# Neural-network predictions

## monoclinic Hf2O9RbY3 (#4), (120) slab
ML-DFT (r2SCAN) results
surface formation energy: 1.13 J/m2